Neural-network predictions for possibly hypothetical materials (not calculations)

[ML-r2SCAN+rVV10] AgTaSnTe3 (#11): formation energy from the elements = -0.22 eV/atom
[ML-r2SCAN+rVV10 with HSE06 band edges] hexagonal WSe2 (0001) on top of rhombohedral RbSmSe2 (0001) (remark: 4f levels left out): VBO (WSe2 relative to RbSmSe2) = -1.01 eV
[ML-r2SCAN+rVV10 with HSE06 band edges] MgTiO3 (10−14) covered by Bi (0001): φBn = 1.21 eV
[ML-DFT-HSE06] Ti5Zn2C3 (P2/m): predicted energy gap = 0.00 eV
[ML-DFT-r2SCAN] Cu7AgIn8Te16 (#82), (112)-oriented surface: specific surface energy = 0.37 J/m²
[ML-DFT-r2SCAN] Ge (100)/AuGa2 interface: interfacial energy γ = 0.70 J/m²
[ML-r2SCAN+rVV10] CaSn3Se4 (#6), Se–Ca antisite pair, charge: 0: formation energy of a pair of neighbouring anti-site defects = 3.57 eV
[ML-r2SCAN+rVV10 with HSE06 band edges] CuAu-I-type MnPt (110)/cubic CaS (100) (remark: this method failed a lab check): φBn = 1.05 eV
[ML-DFT-r2SCAN] SrSc2SSe3 (#63), (130)-oriented surface: E_vac − E_VBM = 5.10 eV
[ML-DFT-r2SCAN] Ti2SnP2 (#63): formation energy from the elements = -0.84 eV/atom
[ML-r2SCAN with HSE06 band edges] diamond (100)/YPd3 interface (remark: this method failed a lab check): φBn = 4.38 eV
[ML-r2SCAN+rVV10] SrCu2As4 (#139): predicted energy gap = 0.00 eV
[ML-DFT-r2SCAN] NaY(SeO3)2 (Pna21): predicted energy gap = 4.68 eV
[ML-r2SCAN+rVV10] CSe2 (carbon diselenide) (#122), (100)-oriented surface: specific surface energy = 0.31 J/m²
[ML-DFT-HSE06] Co2IrO4 (P-3m1): predicted energy gap = 0.19 eV
[ML-r2SCAN+rVV10] BaGdO (P4/nmm), (100) surface: electron work function = 2.49 eV
[ML-DFT-r2SCAN] TaZnSi (P-62m), neutral Zn vacancy, Zn-rich: formation energy E_f = -0.03 eV
[ML-DFT-r2SCAN] Ba3NaZr2F15 (#65): static relative permittivity = 9.9
[ML-r2SCAN+rVV10] PbLaO2(NO3) (#8): electron effective mass = 4.1 m0
[an ML model of a dielectric-dependent hybrid + spin-orbit coupling] SrSnO3–LaScO3 heterointerface, pseudomorphic on BiAlO3(001) (remark: this method failed a lab check): VBO (SrSnO3 relative to LaScO3) = -0.88 eV
[ML-HSE06 + spin-orbit coupling] In0.625Al0.375Sb–In0.6875Ga0.3125As0.5625Sb0.4375 heterointerface, pseudomorphic on ZnTe(001) (remark: this method failed a lab check): VBO (In0.625Al0.375Sb relative to In0.6875Ga0.3125As0.5625Sb0.4375) = 0.29 eV
[ML-r2SCAN+rVV10] SrNi2O2Br2 (#12): shear modulus G = 24.6 GPa
[ML-DFT-r2SCAN] BaZr3O4N2 (Cm), (101) surface: E_vac − E_VBM = 4.57 eV
[ML-DFT-r2SCAN] La2Sb on β-Ga2O3(100): interfacial energy γ = -4.32 J/m²
[ML-DFT-r2SCAN] amorphous SiO2/HfO2 with a mixed-oxide dipole layer (75% Na, 25% Ra) (remark: a learned potential made the glass; this method failed a lab check; the HfO2 is largely crystalline): Vth change = -1.593 V
[ML-r2SCAN+rVV10] PtC (platinum carbide) (#216), Pt–C antisite pair, charge: 0: formation energy of a pair of neighbouring anti-site defects = 3.15 eV
[ML-DFT-r2SCAN] CaGe on c-BN(110): interfacial energy γ = 2.90 J/m²
[ML-r2SCAN+rVV10] two-layer ZrTeS slab (remark: this method failed a lab check): work of adhesion (Wad) = 0.283 J/m²
[ML-r2SCAN+rVV10] bilayer YLiI (remark: this method failed a lab check): work of adhesion (Wad) = 0.248 J/m²
[ML-DFT-r2SCAN] Ni2Pd3Cu (P4/mmm): predicted energy gap = 0.00 eV
[ML-HSE06 + spin-orbit coupling] Al0.75Ga0.25As0.5625Sb0.4375–InAs0.5P0.5 heterointerface, pseudomorphic on InP(001) (remark: this method failed a lab check): CBO (InAs0.5P0.5 relative to Al0.75Ga0.25As0.5625Sb0.4375) = -0.90 eV
[ML-DFT-r2SCAN] amorphous SiO2/HfO2 with a mixed-oxide dipole layer (75% Li, 25% Zr) (remark: a learned potential made the glass; this method failed a lab check; the HfO2 is largely crystalline): Vth change = -0.739 V